formula; symmetry; theory; result
Ba2Sn2GeO8; Pm; ML-r2SCAN; predicted change in band gap per unit volumetric strain -4.12 eV
Zr12InGe3; P21/m; ML-r2SCAN; mean acoustic wave velocity 2.85 km/s
Nb3GeTeS7; P-4m2; ML-r²SCAN+rVV10; mean acoustic wave velocity 2.62 km/s
MnGeBO5; P21/m; ML-r²SCAN+U shifted to the HSE06 gap; static refractive index n(0) 1.93